{"formula": "orthorhombic GdMoB₄", "sg": "Pbam, No. 55", "case": "(211) slab", "xc": "ML-r²SCAN", "r2SCAN-calculated adsorption energy E_ads for OH [eV]": -2.19}
{"formula": "orthorhombic Li₃Sr₂Hg₅", "sg": "Ibam, No. 72", "case": "(101) slab", "xc": "ML-RPBE", "HCOO adsorption energy using the revised PBE functional of Hammer, Hansen and Nørskov [eV]": -2.49}